Estimates for ideal, clean interfaces

| formula | functional | remark | W_sep [J m⁻²] |
|---|---|---|---|
| TiSi(001) [Pnma]/YMg(110) [Pm-3m] interface | surrogate r2SCAN+rVV10 | - | 2.3 |
| P31c Si3N4(10-10) on F-43m BP(110) | surrogate r2SCAN+rVV10 | - | 3.4 |
| Ta2Se(001) [P4/nmm]/Ag3PS4(100) [Pmn21] interface | surrogate r2SCAN+rVV10 | this method failed a lab check: work of separation | 0.4 |
| C(0001) [P63/mmc]/CoPt(100) [P4/mmm] interface | surrogate r2SCAN+rVV10 | - | 1.1 |
| C2/m Sc2Si2O7(010) on F-43m YNiSb(110) | surrogate r2SCAN+rVV10 | - | 1.6 |
| BeF2(10-10) [P3121]/BaAu2O4(110) [I41/a] interface | surrogate r2SCAN+rVV10 | - | 1.1 |
| Be(10-10) [P63/mmc]/ScAl3(111) [Pm-3m] interface | surrogate r2SCAN+rVV10 | - | 2.6 |
| CuAl2(101) [I4/mcm]/PtSn(10-10) [P63/mmc] interface | surrogate r2SCAN+rVV10 | - | 2 |
| DyH2(111) [Fm-3m]/Ge(111) [Fd-3m] interface | surrogate r2SCAN+rVV10 | this method failed a lab check: work of separation | 1.7 |
| Be(0001) [P63/mmc]/Fe3O4(100) [Fd-3m] interface | surrogate r2SCAN+rVV10 | - | 2.1 |
| interface between Sn(100) and N-terminated Ti3AlN(111) | surrogate r2SCAN+rVV10 | this method has passed no lab check, and failed one on pairs that react | 1.5 |
| Cu3Sn(100) [Pmmn]/TiO2(110) [P42/mnm] interface | surrogate r2SCAN+rVV10 | this method failed a lab check: work of separation | 0.6 |
| Fm-3m Ag(110) on Pm-3n Mo3Ga(110) | surrogate r2SCAN+rVV10 | - | 3.3 |
| Fm-3m ZrO2(111) on P-3m1 CaZn2As2(0001) | surrogate r2SCAN+rVV10 | - | 0.6 |
| Na3OCl(110) [Pm-3m]/MgSe2(110) [Pa-3] interface | surrogate r2SCAN+rVV10 | - | 1 |
| Fm-3m Au(111) on P-31m Li2ZrF6(20-21) | surrogate r2SCAN+rVV10 | this method failed a lab check: work of separation | 0.2 |
| Cmcm ZrSi2(010) on I4/mcm Zr2Ni(101) | surrogate r2SCAN+rVV10 | - | 4.2 |
| P63mc MoN(11-20) on I4/mcm TiSb2(110) | surrogate r2SCAN+rVV10 | - | 2.8 |
| Pm-3m Pd3Sn(111) on Fddd TiSi2(001) | surrogate r2SCAN+rVV10 | - | 3.2 |
| Ti3AlN(110) [Pm-3m]/Fe3Al2Si4(010) [Cmcm] interface | surrogate r2SCAN+rVV10 | - | 4.3 |
| Immm Ti3B4(001) on R-3m LiRhO2(0001) | surrogate r2SCAN+rVV10 | this method failed a lab check: work of separation | 1.6 |
| interface between RuAl(110) and CaO(110) | surrogate r2SCAN+rVV10 | this method failed a lab check: a work of adhesion's change between two substrates | 1.6 |
| Cu3Au(111) [Pm-3m]/MgAg(110) [Pm-3m] interface | surrogate r2SCAN+rVV10 | - | 2.6 |
| interface between Cu(001) and TiO2-terminated SrTiO3(001) | surrogate r2SCAN+rVV10 | this method failed a lab check: a work of adhesion's change between two substrates | 1.2 |
| InI(010) [Cmcm]/BaNiO3(11-20) [P63/mmc] interface | surrogate r2SCAN+rVV10 | - | 0.8 |
| interface between Ba(110) and Li3PO4(110) | surrogate r2SCAN+rVV10 | this method failed a lab check: a work of adhesion's change between two substrates | 0.5 |
| SiTe2(0001) [P-3m1]/TiAl3(101) [I4/mmm] interface | surrogate r2SCAN+rVV10 | - | 1.9 |
| P6/mmm SrPd5(0001) on Fd-3m HfW2(111) | surrogate r2SCAN+rVV10 | - | 5.8 |
| Zr2InN(0001) [P63/mmc]/PtGe2(010) [Pnnm] interface | surrogate r2SCAN+rVV10 | - | 3.6 |
| Ti4O5(100) [I4/m]/BaZrO3(100) [Pm-3m] interface | surrogate r2SCAN+rVV10 | this method failed a lab check: work of separation | 1.7 |
| Fm-3m Ni(100) on Pm-3m NdCd(100) | surrogate r2SCAN+rVV10 | - | 3.9 |
| TiB(101) [Pnma]/TeO2(100) [P41212] interface | surrogate r2SCAN+rVV10 | this method failed a lab check: work of separation | 6.1 |